Surrogate-model predictions

{"compound": "Pnnm CrB4(101) on F-43m AlAs(100)", "method": "ML-estimated r2SCAN+rVV10", "remark": "this method failed a lab check: work of separation", "work per unit area to separate the interface into two free surfaces [J/m2]": 1.85}
{"compound": "MgV2O6(10-1) covered by TaTe4(110)", "method": "ML-estimated r2SCAN+rVV10", "remark": "this method failed a lab check: work of separation", "work per unit area to separate the interface into two free surfaces [J/m2]": 0.34}
{"compound": "P63/mcm Hf5Ge3(0001) on I4/mmm La2O2Te(101)", "method": "ML-estimated r2SCAN+rVV10", "remark": "this method failed a lab check: work of separation", "work per unit area to separate the interface into two free surfaces [J/m2]": 1.62}
{"compound": "CoSi(100) covered by FeAl6(100)", "method": "ML-estimated r2SCAN+rVV10", "work per unit area to separate the interface into two free surfaces [J/m2]": 2.69}
{"compound": "Sr3GeO(100) covered by Pb(100)", "method": "ML-estimated r2SCAN+rVV10", "remark": "this method failed a lab check: work of separation", "work per unit area to separate the interface into two free surfaces [J/m2]": 0.95}
{"compound": "NiAs(10-10) covered by PdCu3(111)", "method": "ML-estimated r2SCAN+rVV10", "work per unit area to separate the interface into two free surfaces [J/m2]": 2.24}
{"compound": "WSe2(0001) covered by InGaAs2(100) [zincblende (110)]", "method": "ML-estimated r2SCAN+rVV10", "work per unit area to separate the interface into two free surfaces [J/m2]": 0.3}
{"compound": "Ge3N4(10-10) covered by LaYO3(001)", "method": "ML-estimated r2SCAN+rVV10", "work per unit area to separate the interface into two free surfaces [J/m2]": 2.18}
{"compound": "AuZn(100) covered by Y2C3(100)", "method": "ML-estimated r2SCAN+rVV10", "work per unit area to separate the interface into two free surfaces [J/m2]": 2.29}
{"compound": "Sm2O2S(0001) covered by RuAl2(001)", "method": "ML-estimated r2SCAN+rVV10", "work per unit area to separate the interface into two free surfaces [J/m2]": 1.35}
{"compound": "Ga4GeO8(001) covered by FeSi(110)", "method": "ML-estimated r2SCAN+rVV10", "work per unit area to separate the interface into two free surfaces [J/m2]": 2.07}
{"compound": "LaPd3(110) covered by FeNi3(111)", "method": "ML-estimated r2SCAN+rVV10", "work per unit area to separate the interface into two free surfaces [J/m2]": 3.31}